# Predictions of a model fitted to DFT for real and hypothetical materials (not calculations)

Fm-3m ScSe(100) on P-3m1 HfS2(0001) by ML-r²SCAN+rVV10 (remark: this method failed a lab check) => work of separation per unit area 0.85 J/m^2
film of monoclinic NbTe₂(201̄) on tetragonal Nb₅Te₄(100) by ML-r²SCAN+rVV10 (remark: this method failed a lab check) => work of separation per unit area 0.35 J/m^2
film of tetragonal SnO₂(100) on tetragonal CaHI(001) by ML-r²SCAN+rVV10 (remark: this method failed a lab check) => work of separation per unit area 0.21 J/m^2
film of enargite-type Cu₃PSe₄(010) on cubic CdTe(110) by ML-r²SCAN+rVV10 (remark: this method failed a lab check) => work of separation per unit area 0.26 J/m^2
film of β-BaCu₄S₃(011) on trigonal CaCd₂As₂(101̄1) by ML-r²SCAN+rVV10 (remark: this method failed a lab check) => work of separation per unit area 0.79 J/m^2
film of cubic SrO(100) on tetragonal Ba₄Sb₂O(101) by ML-r²SCAN+rVV10 (remark: this method failed a lab check) => work of separation per unit area 0.54 J/m^2
film of rhombohedral NaErS₂(0001) on antifluorite Na₂O(111) by ML-r²SCAN+rVV10 (remark: this method failed a lab check) => work of separation per unit area 0.82 J/m^2
P213 CoSi(100) on Pm-3m Ca3SnO(110) by ML-r²SCAN+rVV10 (remark: this method failed a lab check) => work of separation per unit area 1.49 J/m^2
film of cubic SrMg(100) on face-centered cubic Pd(110), lattice match 2 by ML-r²SCAN+rVV10 (remark: this method failed a lab check) => work of separation per unit area 3.79 J/m^2
film of orthorhombic InPO₄(011) on zircon-type HfSiO₄(100) by ML-r²SCAN+rVV10 (remark: this method failed a lab check) => work of separation per unit area 1.23 J/m^2
film of orthorhombic LaOS(110) on D0a Cu₃Al(001) by ML-r²SCAN+rVV10 (remark: this method failed a lab check) => work of separation per unit area 1.18 J/m^2
Pnma BeAl2O4(101) on Pca21 Bi2MoO6(100) by ML-r²SCAN+rVV10 (remark: this method failed a lab check) => work of separation per unit area 1.71 J/m^2